Estimates, from a fitted model

compound | ML-estimated elastic constant C33 [GPa]
IrSi1.27Sb0.7 is 285
NaNiCl3 is 45.9
HfAl2.16Hg0.84 is 193
BaSi2Pd2Se7 is 52
ZnCrO2 is 294
Sr(NaO)2 is 114
AlSe is 32.2
Be2Si0.75Ge0.25O4 is 369